At the ML-DFT-r2SCAN level, the (001) facet of BaLaAuTeS2 (#63) shows an ionization potential of 4.63 eV.
According to ML-DFT-r2SCAN, the (116) surface of Zn2OSe (I-42d) has an ionization potential of 5.94 eV.
According to ML-r2SCAN+rVV10, the (110) facet of Li3GeTeSe2 (#14) has an ionization potential of 5.28 eV.
According to ML-DFT-r2SCAN, the (100) facet of MgZnO2 (#65) has an ionization potential of 5.92 eV.
At the ML-DFT-r2SCAN level, the (10-11) facet of Be3(BO3)2 (#167) shows an ionization potential of 7.47 eV.
According to ML-r2SCAN+rVV10, the (100) facet of CuFe2GeMo2O4F12 (#15) has an ionization potential of 6.41 eV.
According to ML-DFT-r2SCAN, the (31-1) facet of MnO (#15) has an ionization potential of 3.80 eV.
According to ML-DFT-r2SCAN, the (110) facet of Ba2ThO4 (#55) has an ionization potential of 3.16 eV.